BaCoO11W3 (space group Imm2) / ML-HSE06 / clamped-ion dielectric permittivity ε(∞): 4.23
AlxGa1−xSb (x = 0.75)/InxGa1−xAs (x = 0.25) heterostructure on GaAs(001) / ML-HSE06+SOC (remark: this method failed a lab check) / valence band offset ΔEv (positive if lower in In0.25Ga0.75As): 0.74 eV